# A fitted model's guesses for real and hypothetical materials (not calculations)

Within ML-r2SCAN+rVV10 with HSE06 band edges, C2/c Ba2ZnO3(001) on Ia-3 Dy2O3(110) (remark: 4f levels left out) is found to have a valence band step from Dy2O3 to Ba2ZnO3 of 0.5 eV.
Within ML-r2SCAN+rVV10 with HSE06 band edges, F-43m BeSe(110) on Cmc21 ZrGeTe4(010) is found to have a valence band step from ZrGeTe4 to BeSe of -1.4 eV.
Pmn21 Ag3PS4(100) on P-4m2 AlInP2(100) [zincblende (110)] was studied in ML-r2SCAN+rVV10 with HSE06 band edges, where its valence band step from AlInP2 to Ag3PS4 equals -0.5 eV.
P-3m1 CaI2(0001) on Fddd RuGa2(010) was studied in ML-r2SCAN+rVV10 with HSE06 band edges, where its valence band step from RuGa2 to CaI2 equals -2.9 eV.
Fm-3m RbF(100) on P63/mmc MoTe2(0001), fit 2 was studied in ML-r2SCAN+rVV10 with HSE06 band edges, where its valence band step from MoTe2 to RbF equals -2.6 eV.
Within ML-r2SCAN+rVV10 with HSE06 band edges, P63/mmc BN(0001) on P42/mnm MgF2(110) is found to have a valence band step from MgF2 to BN of 4.9 eV.
Within ML-r2SCAN+rVV10 with HSE06 band edges, Pnnm FeAs2(001) on I-43d Sc4C3(100) is found to have a valence band step from Sc4C3 to FeAs2 of -0.6 eV.
P42/mcm AgTaF6(110) on Fd-3m Ge(100), fit 2 was studied in ML-r2SCAN+rVV10 with HSE06 band edges, where its valence band step from Ge to AgTaF6 equals -3.1 eV.
Within ML-r2SCAN+rVV10 with HSE06 band edges, P63mc ZnO(10-10) on Fd-3m ZnAl2S4(110) is found to have a valence band step from ZnAl2S4 to ZnO of -0.4 eV.
P-62m CaAgP(10-10) on F-43m AlAs(110) was studied in ML-r2SCAN+rVV10 with HSE06 band edges, where its valence band step from AlAs to CaAgP equals 1.3 eV.
P-1 HfZrO4(101) [baddeleyite (-101)] on P-4m2 AlInP2(100) [zincblende (110)] was studied in ML-r2SCAN+rVV10 with HSE06 band edges, where its valence band step from AlInP2 to HfZrO4 equals -2.7 eV.
Within ML-r2SCAN+rVV10 with HSE06 band edges, I4/mmm Ba2ZnN2(110) on P-31m SrSb2O6(11-20) is found to have a valence band step from SrSb2O6 to Ba2ZnN2 of 3.3 eV.
P21/m TiS3(001) on R-3m CuRhO2(01-12) was studied in ML-r2SCAN+rVV10 with HSE06 band edges, where its valence band step from CuRhO2 to TiS3 equals 0.2 eV.
Within ML-r2SCAN+rVV10 with HSE06 band edges, Fm-3m LiCl(100) on P4mm PbTiO3(100) is found to have a valence band step from PbTiO3 to LiCl of -1.0 eV.
P4/nmm SrTiN2(001) on P-4m2 InGaSb2(001) [zincblende (100)] was studied in ML-r2SCAN+rVV10 with HSE06 band edges, where its valence band step from InGaSb2 to SrTiN2 equals -1.2 eV.
Fm-3m Xe(100) on Pm-3m BaSnO3(100), coincidence cell 3 was studied in ML-r2SCAN+rVV10 with HSE06 band edges, where its valence band step from BaSnO3 to Xe equals -1.4 eV.
Within ML-r2SCAN+rVV10 with HSE06 band edges, I-42d CuGaTe2(110) on P42/mnm GeO2(110) is found to have a valence band step from GeO2 to CuGaTe2 of 3.3 eV.
Within ML-r2SCAN+rVV10 with HSE06 band edges, I41/amd YPO4(100) on Fm-3m Li2S(111) is found to have a valence band step from Li2S to YPO4 of -2.9 eV.
Pnma YCuS2(100) on R-3m MgB9N(0001) was studied in ML-r2SCAN+rVV10 with HSE06 band edges, where its valence band step from MgB9N to YCuS2 equals -0.5 eV.
Pnma GdAlO3(001) on Fm-3m CaSe(100) was studied in ML-r2SCAN+rVV10 with HSE06 band edges (remark: 4f levels left out), where its valence band step from CaSe to GdAlO3 equals -2.4 eV.
P-4m2 HgCdTe2(100) [zincblende (110)] on Pnma LaGaO3(001) was studied in ML-r2SCAN+rVV10 with HSE06 band edges, where its valence band step from LaGaO3 to HgCdTe2 equals 2.7 eV.
Within ML-r2SCAN+rVV10 with HSE06 band edges, P63/mmc AgCoO2(0001) on Fm-3m PbS(100) is found to have a valence band step from PbS to AgCoO2 of -0.5 eV.
P63mc ZnO(0001)A on R-3m Bi2Te2Se(0001) was studied in ML-r2SCAN+rVV10 with HSE06 band edges, where its valence band step from Bi2Te2Se to ZnO equals -1.5 eV.
Within ML-r2SCAN+rVV10 with HSE06 band edges, I-42d CuAlTe2(110) on Pnnm RuSb2(110) is found to have a valence band step from RuSb2 to CuAlTe2 of 0.0 eV.
P43212 Cu2S(101) on Fm-3m LiF(100) was studied in ML-r2SCAN+rVV10 with HSE06 band edges, where its valence band step from LiF to Cu2S equals 4.6 eV.
P63/mmc MoSe2(0001) on Fm-3m PbS(100) was studied in ML-r2SCAN+rVV10 with HSE06 band edges, where its valence band step from PbS to MoSe2 equals -0.8 eV.
F-43m BN(110) on P-4m2 YGaP2(001) [zincblende (100)] was studied in ML-r2SCAN+rVV10 with HSE06 band edges, where its valence band step from YGaP2 to BN equals -2.5 eV.
Within ML-r2SCAN+rVV10 with HSE06 band edges, P4/nmm TmOI(001) on Pnma Sr3SiO(100) (remark: 4f levels left out) is found to have a valence band step from Sr3SiO to TmOI of -3.7 eV.
Within ML-r2SCAN+rVV10 with HSE06 band edges, P63/mmc MoS2(0001) on P21/c Sr2B2O5(001) is found to have a valence band step from Sr2B2O5 to MoS2 of 0.9 eV.
Within ML-r2SCAN+rVV10 with HSE06 band edges, P63mc CdBr2(0001) [4H polytype] on P63/m Si3N4(0001) is found to have a valence band step from Si3N4 to CdBr2 of -2.0 eV.
I-42m Cu2ZnSiTe4(110) on R-3m RbHoSe2(10-14) was studied in ML-r2SCAN+rVV10 with HSE06 band edges (remark: 4f levels left out), where its valence band step from RbHoSe2 to Cu2ZnSiTe4 equals 0.6 eV.
Fm-3m BaTe(100) on Cmcm BaPdS2(110), fit 2 was studied in ML-r2SCAN+rVV10 with HSE06 band edges, where its valence band step from BaPdS2 to BaTe equals 0.2 eV.